All values below are estimates from a machine-learned model of what the named method would give, not calculations or measurements. Some random noise has been added.

Here the interfacial segregation energy for Sb at a site normally held by Ge at an interface site in the CoSi2/Ge(110) stack (remark: an idealized interface) is given by ML-r2SCAN as -0.85 eV.
The ML-r2SCAN data give the segregation energy (negative when the best interface site is more stable than a site inside the semiconductor) for the W/Si(110) interface with Sc at an interstitial site (remark: an idealized interface) as -2.3 eV.
In ML-r2SCAN, the segregation energy (dopant energy at the best interface site minus that inside the semiconductor) associated with the ErSi (CrB type)/SiGe(001) heterointerface hosting S at a site normally held by Si (remark: an idealized interface) is -4.96 eV.
The ML-r2SCAN prediction for the interfacial segregation energy of Ga on a host lattice site at the VRh3 (relaxed from COD 1523066)/Ge(001) interface (remark: an idealized interface) is -0.51 eV.
ML-r2SCAN minimum segregation energy (interface minus semiconductor interior, at the most favourable site) for Sb at a site normally held by Si at the interface of Al on Si(110) (remark: an idealized interface): -1.2 eV.
With the ML-r2SCAN functional, the segregation energy (minimum dopant energy over interface sites minus its energy within the semiconductor) for Na on Ge(110) with the Cu_i defect at the interface (remark: an idealized interface) works out to -1.0 eV.
